Al0.25Ga0.75Sb/In0.8125Al0.125Ga0.0625As0.875Sb0.125 heterojunction, coherently strained to (110)-oriented GaSb by ML-HSE06 + spin-orbit coupling (remark: this method failed a lab check) → ΔE_v (Al0.25Ga0.75Sb relative to In0.8125Al0.125Ga0.0625As0.875Sb0.125) 0.43 eV
AlSb/GaAs0.5625Sb0.4375 on AlSb(110) by ML-HSE06 + spin-orbit coupling (remark: this method failed a lab check) → ΔE_v (AlSb relative to GaAs0.5625Sb0.4375) -0.35 eV
Si0.5625Ge0.4375/Ge0.96875Sn0.03125 heterojunction, coherently strained to (001)-oriented Ge by ML-HSE06 + spin-orbit coupling (remark: this method failed a lab check) → ΔE_v (Si0.5625Ge0.4375 relative to Ge0.96875Sn0.03125) -0.39 eV
Hg0.6875Zn0.3125S0.0625Te0.9375/Hg0.1875Mg0.8125Te heterojunction, coherently strained to (001)-oriented ZnTe by ML-HSE06 + spin-orbit coupling (remark: this method failed a lab check) → ΔE_v (Hg0.6875Zn0.3125S0.0625Te0.9375 relative to Hg0.1875Mg0.8125Te) 0.67 eV